compound  space group  system  method  remark  result
Ca2AgSbS4  Fmm2  Ho on Ag's site, in the growth that favours it most  ML-r2SCAN+rVV10 with HSE06 band edges  further charges may be stable  formation energy ΔEf with the Fermi level at the center of the bandgap 1.38 eV
InSb₂S₄Cl  C2/m, #12  Mn_In, growth conditions giving the lowest defect formation energy  ML-r2SCAN+rVV10 with HSE06 band edges  further charges may be stable  formation energy ΔEf with the Fermi level at the center of the bandgap 0.23 eV
MgSiO3  C2/c  P on Si's site, in the growth that favours it most  ML-r2SCAN with HSE06 band edges  further charges may be stable  formation energy ΔEf with the Fermi level at the center of the bandgap 0.49 eV
Ba₂MgAs₂  Cmc2₁, #36  La_Ba, growth conditions giving the lowest defect formation energy  ML-r2SCAN+rVV10 with HSE06 band edges  further charges may be stable  formation energy ΔEf with the Fermi level at the center of the bandgap -0.12 eV
ZnMnIn₄S₈  Cm, #8  Sn_In  an ML model of the study of a defect (r2SCAN+rVV10, against HSE06's band edges)  further charges may be stable  defect formation energy at mid-gap under the most favorable growth conditions 0.21 eV
Mg₂SnSiP₄  I4̄, #82  Pr_Mg, growth conditions giving the lowest defect formation energy  ML-r2SCAN with HSE06 band edges  further charges may be stable  formation energy ΔEf with the Fermi level at the center of the bandgap 1.64 eV
Na6CoS4  P63mc  Mg on Na's site, in the growth that favours it most  ML-r2SCAN with HSE06 band edges  further charges may be stable  formation energy ΔEf with the Fermi level at the center of the bandgap 0.60 eV
Mg₂CoO₄  Imma, #74  Coᵢ, growth conditions giving the lowest defect formation energy  ML-r2SCAN with HSE06 band edges  further charges may be stable  formation energy ΔEf with the Fermi level at the center of the bandgap 2.24 eV